Estimates from a network trained on simulations for real and hypothetical materials (not calculations).

ML-r²SCAN run on Dy4Si2O7S3 (space group I41/amd, #141) finished: r2SCAN-BTE orientationally averaged lattice thermal conductivity at 300 K in the isotopically pure limit = 1.5 W/mK
ML-r²SCAN+U run on Sc2(SeO3)3 (scandium(III) selenite) (space group P63/m, #176), at 300 K finished: monoisotopic lattice thermal conductivity = 1.3 W/mK